Properties predicted by machine learning for possibly hypothetical materials.

| compound | space group | case | theory | remark | result |
|---|---|---|---|---|---|
| Sr$_{4}$UON$_{4}$ | I4/m | (110) surface plane | ML-r²SCAN | - | surface energy 0.80 J/m² |
| Nb | Im-3m | dilute Al solute | ML-r²SCAN | - | enthalpy of dissolution of the solute from its elemental form -0.75 eV |
| ordered LaSb$_{0.8}$P$_{0.2}$ | P6$_{3}$/mmc | - | ML-GGA-PBEsol | - | intrinsic resistivity at 300 K 62 μΩ-cm |
| 1L-PbI$_{2}$ supported on PtTe$_{2}$ | - | - | ML-r²SCAN+rVV10 | - | unrelaxed work of separation W$_{sep}$ 0.19 J/m² |
| Y$_{7}$Mg$_{4}$Zr$_{3}$Bi$_{2}$O$_{4}$ | Cm | - | ML-r²SCAN | - | shear modulus of elasticity 46.1 GPa |
| Ti$_{4}$Pd$_{3}$ | R$\bar{3}$ | (3$\bar{2}$$\bar{1}$2) surface plane | ML-RPBE | - | DFT-RPBE CO adsorption energy -2.50 eV |
| Sc$_{2}$TeS$_{2}$ | Immm | - | ML-G0W0 with spin-orbit coupling | - | estimated bandgap energy 1.96 eV |
| Ir | Fm-3m | dilute Sc solute | ML-r²SCAN | - | enthalpy of dissolution of the solute from its elemental form -2.41 eV |
| a-SiO$_{2}$/a-HfO$_{2}$ heterostructure with a ternary oxide interlayer of 75 cation% Te and 25 cation% Ba | - | - | ML-r²SCAN | a learned potential made the glass; this method failed a lab check; the HfO2 is largely crystalline | ΔVt -0.987 V |
| Ba3ZnIn | Pmc21 | (100) surface | ML-r²SCAN | - | surface energy 0.43 J/m² |
| NbPd$_{3}$ | Pmmn | (001) surface plane | ML-r²SCAN | - | adsorption energy E$_{ads}$ of H at the r2SCAN level -0.55 eV |
| a-Si$_{0.58}$Ta$_{0.21}$Mg$_{0.21}$O$_{1.22}$N$_{0.45}$ | - | - | ML-HSE | a learned potential made the glass | estimated E$_{g}$ (with band tails) 3.76 eV |